ML estimates for materials that may not exist:

crystalline Nb₃Cr on a-Al₂O₃
functional: ML-r2SCAN
remark: a learned potential made the glass
unrelaxed W_sep: 3.06 J m⁻²

Ti₂₈Pd₁₂Si₂N₂₁ (001) surface (P1̄)
functional: ML-RPBE
RPBE adsorption energy of H: -0.22 eV

NaCl (P4/nmm)
functional: ML-r2SCAN+rVV10, without spin-orbit coupling, over all directions
conduction-band effective mass: 0.42 m_0

PbTe(110) deposited on PtS(001)
functional: ML-r2SCAN+rVV10 with HSE06 band edges
valence band offset E_v(PbTe) − E_v(PtS): 0.49 eV

Fm-3m NaBr(100) on Fm-3m Cu(110), fit 3
functional: ML-r2SCAN+rVV10
remark: this method failed a lab check
work of interfacial separation: 0.67 J m⁻²

UPtSn5 (P4/mmm)
functional: ML-r2SCAN
shear modulus of elasticity: 27.7 GPa

amorphous Nb–Ge–Ta–O (17.8 at.% Nb, 7.4 at.% Ge, 4.4 at.% Ta and 70.4 at.% O)
functional: ML-r2SCAN+rVV10
remark: a learned potential made the glass
modulus of elasticity: 65 GPa

SnS₂(0001) deposited on trigonal Pr₂O₃(0001)
functional: ML-r2SCAN+rVV10 with HSE06 band edges
remark: 4f levels left out
valence band offset E_v(SnS₂) − E_v(Pr₂O₃): -0.84 eV

KAl₃Ge₂O₉ (P6₃/mmc)
functional: ML-r2SCAN
m_h*: 2.99 m_0

ZnSnWO6 (P-31c)
functional: ML-r2SCAN
shear modulus of elasticity: 62 GPa

ZrLaNiB glass (atomic ratio Zr:La:Ni:B = 36:25:20:19)
functional: ML-r2SCAN
remark: a learned potential made the glass; the modulus is about 15% above a fully relaxed glass's
modulus of elasticity: 56 GPa

InAl₂As₃ (Cc), substitutional manganese impurity at the indium site (MnIn)
functional: ML-DD-RSH-CAM
remark: further charges may be stable
acceptor ionization energy (0/-1): 0.31 eV

t-ZrO₂, substitutional tantalum impurity at the zirconium site (TaZr)
functional: an ML model of the study of a defect (r2SCAN, against HSE06's band edges)
remark: further charges may be stable
E_form (mid-gap Fermi level, growth conditions favoring the defect): -0.98 eV

Li₂Mg₆Cu (P6̄2m)
functional: ML-r2SCAN
shear modulus of elasticity: 20.3 GPa

BaMg₂PtAu (P4/mmm)
functional: ML-r2SCAN
intraband plasma frequency: 4.36 eV

Nd6Eu5Y4S20 (P3121), temperature: 300
functional: ML-r2SCAN+rVV10
κ_L (avg., isotopically pure, 300 K, r2SCAN-BTE): 1.70 W/mK